Calculated results with some random noise added

Task: estimate the approximate DFT-HSE06 result for Hf on Si's site next to Hf on Si's site in α-quartz SiO2 (P3221).
Answer: (1+/0) donor level below the conduction band 7.53 eV

Q: What does approximate DFT-HSE06 give for gallium incorporated on the zirconium sublattice paired with titanium incorporated on the zirconium sublattice in baddeleyite (zirconium(IV) oxide)?
A: The complex binding energy (Ga_{Zr}′ + Ti_{Zr}′′ -> (Ga_{Zr}-Ti_{Zr})′′′, > 0 is attractive) is -0.19 eV.

Q: What does approximate DFT-HSE06 give for chlorine incorporated on the carbon sublattice paired with a missing silicon atom in 4H-carborundum (P63mc, No. 186) (remark: v_Si can rearrange into a lower defect)?
A: The complex binding energy (Cl_{C}^••• + v_{Si}′ -> (Cl_{C}-v_{Si})^••, > 0 is attractive) is 4.4 eV.

Task: estimate the approximate DFT-r2SCAN result for interstitial zirconium (Zr_{i}) diffusion in cubic scandium sesquioxide (Sc2O3) (Ia-3, No. 206) (bixbyite, +2 charge state).
Answer: 3D migration barrier 1.89 eV

Task: estimate the approximate DFT-r2SCAN result for interstitial gold (Au_{i}) diffusion in cubic aluminium arsenide (AlAs) (F-43m, No. 216) (zinc-blende, -1 charge state).
Answer: 3D migration barrier 0.7 eV

Q: What does approximate DFT-HSE06 give for a gallium-on-arsenic antisite paired with sulfur incorporated on the arsenic sublattice in cubic gallium monoarsenide?
A: The complex binding energy (Ga_{As}′ + S_{As}^• -> (Ga_{As}-S_{As})^×, > 0 is attractive) is 0.27 eV.

Q: What does approximate DFT-HSE06 give for a missing hafnium atom paired with a hydrogen interstitial in ferroelectric orthorhombic hafnium(IV) oxide (remark: v_Hf can rearrange into a lower defect)?
A: The complex binding energy (v_{Hf}′′ + H_{i}^• -> (v_{Hf}-H_{i})′, > 0 is attractive) is 2 eV.

Q: What does approximate DFT-HSE06 give for Ta on Hf's site next to a vacancy of Hf in HfZrO4 (Pc) (an ordered alloy) (remark: v_Hf can rearrange into a lower defect)?
A: The complex binding energy (Fermi energy at mid-gap, > 0 is attractive) is 0.61 eV.

Q: What does approximate DFT-HSE06 give for Al on Ga's site next to Fe on Ga's site in beta-Ga2O3 (C2/m)?
A: The complex binding energy (Al_{Ga}^× + Fe_{Ga}′ -> (Al_{Ga}-Fe_{Ga})′, > 0 is attractive) is 0.26 eV.

Task: estimate the approximate DFT-HSE06 result for calcium incorporated on the yttrium sublattice paired with fluorine incorporated on the oxygen sublattice in C-type yttrium sesquioxide (remark: a level of Ca_Y–F_O(-1) may be missing).
Answer: (1-/2-) double acceptor level above the valence band 5.7 eV

Task: estimate the approximate DFT-HSE06 result for interstitial nitrogen (N_{i}) diffusion in cubic germanium (Ge) (Fd-3m, No. 227) (diamond-cubic, -1 charge state) (remark: At the lowest form or the saddle a carrier is only weakly bound, and spreads over much of the supercell).
Answer: 3D migration barrier 0.4 eV

Task: estimate the approximate DFT-HSE06 result for carbon incorporated on the oxygen sublattice paired with zinc incorporated on the aluminum sublattice in α-aluminum(III) oxide (R-3c, No. 167) (remark: C_O–Zn_Al(-2) is lower with its parts further apart).
Answer: complex binding energy (C_{O}′ + Zn_{Al}′ -> (C_{O}-Zn_{Al})′′, > 0 is attractive) -0.62 eV